# Machine-learning estimates for known or invented materials (not calculations)

GeS2O6 (space group No. 12)
functional: ML-r²SCAN+U
predicted band gap: 3.64 eV

Mg32OTe31 (space group No. 160)
functional: ML-HSE06
predicted band gap: 2.59 eV

scandium aluminate (space group No. 60), neutral Al vacancy defect (VAl), at the Al-rich extreme
functional: ML-r²SCAN+U
formation energy: 12.50 eV

monolayer α-In2Se3 (octahedral In down) on Pd(111)
functional: ML-r²SCAN+rVV10 with HSE06 band edges
remark: this method failed a lab check
electron barrier height: -0.20 eV

Ca16ScAu7O32 (calcium scandium gold oxide) (space group No. 139), (110) surface plane
functional: ML-r2SCAN
surface energy per unit area: 0.90 J m⁻²

In0.75Ga0.25As0.8125Sb0.1875/GaSb0.8125As0.1875 heterojunction, pseudomorphic on GaAs(001)
functional: ML-HSE06 with spin–orbit coupling
remark: this method failed a lab check
valence band lineup (In0.75Ga0.25As0.8125Sb0.1875 measured from GaAs0.1875Sb0.8125): -0.40 eV

In (space group I4/mmm), dilute Co solute
functional: ML-r2SCAN
solution energy relative to the elemental solute: 1.48 eV

AlP0.375As0.625/Hg0.1875Zn0.8125S0.6875Se0.125Te0.1875 heterojunction, pseudomorphic on GaAs(110)
functional: ML-HSE06 with spin–orbit coupling
remark: this method failed a lab check
valence band lineup (AlAs0.625P0.375 measured from Hg0.1875Zn0.8125S0.6875Se0.125Te0.1875): 0.20 eV

YMg30NiO32 (yttrium magnesium nickel oxide) (space group No. 123)
functional: ML-r²SCAN+U
shear modulus G: 123 GPa

Ti(0001)/PbF2(111)
functional: ML-r²SCAN+rVV10 with HSE06 band edges
electron barrier height: 2.06 eV

indium phosphide (space group No. 186), In interstitial (In_{i})
functional: ML-DD-RSH-CAM
remark: further charges may be stable
E(+/0) - E_VBM: 1.57 eV

zinc (space group No. 194), Fe in dilute solid solution
functional: ML-r2SCAN
solution energy relative to the elemental solute: 0.63 eV